These calculated values have been blurred a little, so none is exact.

According to approximate r²SCAN+rVV10 with HSE06 band edges, the CBM of MoSe$_2$ relative to Bi$_2$Te$_3$ for a bilayer with MoSe$_2$ on top of Bi$_2$Te$_3$ equals about 1.88 eV.
In the case of BiBrTe on MoSi2N4, the CBM of BiBrTe relative to MoSi$_2$N$_4$ from approximate r²SCAN+rVV10 with HSE06 band edges is about -1.01 eV.
For a bilayer with WTeSe on top of HfSe$_2$, the CBM of WTeSe relative to HfSe$_2$ at the approximate r²SCAN+rVV10 with HSE06 band edges level of theory is 0.8 eV.
Here the CBM of Mo$_{0.25}$W$_{0.75}$Te$_2$ relative to WSeS for a bilayer with Mo$_x$W$_{1-x}$Te$_2$ (x = 0.25) on top of WSeS is given by approximate r²SCAN+rVV10 with HSE06 band edges as about 0.35 eV.
For a bilayer with BiClTe on top of HfS$_3$, the CBM of BiClTe relative to HfS$_3$ expected from approximate r²SCAN+rVV10 with HSE06 band edges is about 0.3 eV.
What does approximate r²SCAN+rVV10 with HSE06 band edges give for the CBM of SnS relative to Cu$_2$WS$_4$ of a bilayer with SnS on top of Cu$_2$WS$_4$? about 0.87 eV.
Next is a bilayer with AlOCl on top of PtSe$_2$, where approximate r²SCAN+rVV10 with HSE06 band edges puts the CBM of AlOCl relative to PtSe$_2$ at 2.6 eV.
